{"compound": "AlCu on an a-HfO2 substrate", "method": "ML-DFT (r2SCAN)", "remark": "a learned potential made the glass", "work of separation with slabs frozen at the interface geometry [J m-2]": 1.90}
{"compound": "MgCd3O4", "space_group": "P-43m", "system": "thulium on the cadmium site", "method": "ML-hybrid DFT (HSE06)", "remark": "further charges may be stable; 4f levels left out", "charge-state transition level (+/0) referenced to the VBM [eV]": 1.78}
{"compound": "Ru3Mg on an a-ZrO2 substrate, interfacial oxygen 4.5 nm⁻²", "method": "ML-DFT (r2SCAN)", "remark": "a learned potential made the glass; this method failed a lab check", "metal gate effective work function [eV]": 4.12}
{"compound": "amorphous Si0.48La0.41Ti0.11O0.916N0.586", "method": "ML-DFT (r2SCAN)", "remark": "a learned potential made the glass", "formation energy [eV/atom]": -2.53}
{"compound": "Ba0.5Sr0.5TiO3/LaGaO3 on NaNbO3(001)", "method": "an ML model of a dielectric-dependent hybrid with spin–orbit coupling", "remark": "this method failed a lab check", "valence-band offset (first layer minus the second layer) [eV]": 0.42}
{"compound": "MgV4O8(100) surface", "space_group": "Imm2", "method": "an ML model of the study of adsorption in HSE06+D4 (starting from r²SCAN's structures)", "ΔE_ads(OH) at the HSE06-D4 level [eV]": -0.40}
{"compound": "KTlZn4Sb3As(01-11) surface", "space_group": "P-3m1", "method": "ML-RPBE", "ΔE_O (RPBE) [eV]": 0.59}
{"compound": "amorphous SiO2/HfO2 stack with an oxide layer whose cations are 50% neodymium and 50% tungsten", "method": "ML-DFT (r2SCAN)", "remark": "a learned potential made the glass; this method failed a lab check; the HfO2 is largely crystalline", "gate threshold voltage shift [V]": -0.352}
{"compound": "Ac6AgS4", "space_group": "I4/mmm", "method": "ML-r²SCAN+rVV10", "predicted energy band gap [eV]": 0.00}
{"compound": "Cd4TeS3", "space_group": "P3m1", "method": "ML-hybrid DFT (HSE06)", "E_f [eV/atom]": -0.69}
{"compound": "Cd3TeSeS", "space_group": "P3m1", "method": "ML-hybrid DFT (HSE06)", "predicted energy band gap [eV]": 0.89}
{"compound": "NaLuTe2(10-11) surface", "space_group": "P-3m1", "method": "ML-DFT (r2SCAN)", "specific surface energy [J m-2]": 0.44}
{"compound": "amorphous (SnO2)0.5(ZnO)0.31(SiO2)0.19", "method": "ML-r²SCAN+rVV10", "remark": "a learned potential made the glass", "mass density ρ_m [g/cm^3]": 5.52}
{"compound": "antimony(III) oxide", "space_group": "C2/m", "method": "ML-hybrid DFT (HSE06)", "predicted energy band gap [eV]": 3.30}
{"compound": "In2BP3O12", "space_group": "P3m1", "method": "ML-DFT (r2SCAN)", "electronic contribution to the dielectric constant": 2.69}
{"compound": "Na3LiRh2S6", "space_group": "C2/m", "method": "ML-r²SCAN+rVV10", "predicted energy band gap [eV]": 0.05}
{"compound": "amorphous Si0.48Al0.31B0.21O0.747N0.662", "method": "ML-r²SCAN+rVV10", "remark": "a learned potential made the glass", "formation energy [eV/atom]": -2.00}
{"compound": "SrLa5BiS7(001) surface", "space_group": "P1", "method": "ML-DFT (r2SCAN)", "ionization potential [eV]": 4.34}
{"compound": "Pnma GeS(001) on Ia-3 La2O3(110)", "method": "ML-r²SCAN+rVV10 with HSE06 band edges", "valence-band offset (film minus the substrate) [eV]": 2.32}
{"compound": "Sr2In2O5(100) [Ima2]/Sm2O2Te(103) [I4/mmm] heterointerface", "method": "ML-r²SCAN+rVV10 with HSE06 band edges", "remark": "4f levels left out", "valence-band offset (film minus the substrate) [eV]": -0.73}
{"compound": "MgInNbF6(11-20) surface", "space_group": "P312", "method": "ML-DFT (r2SCAN)", "specific surface energy [J m-2]": 0.23}
{"compound": "TiNbVMo(210) surface", "space_group": "F-43m", "method": "ML-DFT (r2SCAN)", "work function [eV]": 3.87}
{"compound": "calcium tungsten oxide", "space_group": "P2_1", "method": "ML-DFT (r2SCAN)", "E_f [eV/atom]": -2.81}
{"compound": "BaNdAgTe3", "space_group": "P-1", "system": "at 300 K", "method": "ML-r²SCAN+rVV10", "lattice thermal conductivity without isotope scattering [W/m-K]": 1.12}
{"compound": "AlAs/Al0.75Ga0.25As0.75Sb0.25 on Al0.4375Ga0.5625P(001)", "method": "ML-HSE06 with spin–orbit coupling", "remark": "this method failed a lab check", "valence-band offset (first layer minus the second layer) [eV]": -0.66}
{"compound": "CdH2P2O7(112) surface", "space_group": "C2/c", "method": "ML-r²SCAN+rVV10", "ionization potential [eV]": 8.01}
{"compound": "Al(111)/single-layer ZrS3 junction", "method": "ML-r²SCAN+rVV10", "unrelaxed interfacial cleavage energy [J m-2]": 0.42}
{"compound": "Y2Ni3Ge4", "space_group": "Cmce", "method": "ML-DFT (r2SCAN)", "modulus of rigidity [GPa]": 63}
{"compound": "Ta(110) [Im-3m] deposited on Cu3Sn(001) [Pmmn]", "method": "ML-r²SCAN+rVV10", "remark": "this method failed a lab check", "interfacial work of separation [J m-2]": 3.51}
{"compound": "Y2O(NO3)4", "space_group": "Fdd2", "method": "ML-r²SCAN+U+rVV10", "bulk modulus [GPa]": 35.5}
{"compound": "YZn/CdSe(0001)", "method": "ML-r²SCAN with HSE06 band edges", "remark": "this method failed a lab check", "Schottky barrier to the conduction band [eV]": -0.54}
{"compound": "K2In5Co4Sb4As3", "space_group": "Cmm2", "method": "ML-hybrid DFT (HSE06)", "predicted energy band gap [eV]": 0.00}